Machine-learning estimates:

With ML-r2SCAN shifted to the HSE06 gap, we obtain for NaSbS<sub>2</sub> (sodium metathioantimonite) [C2/m] a photon energy at which the direct absorption coefficient reaches 1 μm⁻¹ of 1.28 eV.
Calculations on O<sub>10</sub>Sr<sub>4</sub>Zr<sub>3</sub> [I4/mmm] with ML-r2SCAN shifted to the HSE06 gap yield a photon energy at which the direct absorption coefficient reaches 1 μm⁻¹ of 5.43 eV.
With ML-r2SCAN+rVV10 shifted to the HSE06 gap, we obtain for SrAl<sub>2</sub>S<sub>4</sub> (strontium thioaluminate) [P4/nmm] a photon energy at which the direct absorption coefficient reaches 1 μm⁻¹ of 5.13 eV.
Calculations on Pb4SiS6 [Cc] with ML-r2SCAN+rVV10 shifted to the HSE06 gap yield a photon energy at which the direct absorption coefficient reaches 1 μm⁻¹ of 2.56 eV.
With ML-r2SCAN+rVV10 shifted to the HSE06 gap, we obtain for MoO<sub>9</sub>Se<sub>3</sub> [Cc] a photon energy at which the direct absorption coefficient reaches 1 μm⁻¹ of 3.34 eV.
With ML-r2SCAN+rVV10 shifted to the HSE06 gap, we obtain for MgSn18S41 [P1] a photon energy at which the direct absorption coefficient reaches 1 μm⁻¹ of 1.91 eV.
Calculations on Cl<sub>8</sub>Cs<sub>3</sub>LiMn<sub>2</sub> [P-3m1] with ML-r2SCAN+U+rVV10 shifted to the HSE06 gap yield a photon energy at which the direct absorption coefficient reaches 1 μm⁻¹ of 5.83 eV.
With ML-r2SCAN+U+rVV10 shifted to the HSE06 gap, we obtain for EuH<sub>6</sub>Mn<sub>2</sub> [Ccce] a photon energy at which the direct absorption coefficient reaches 1 μm⁻¹ of 1.62 eV.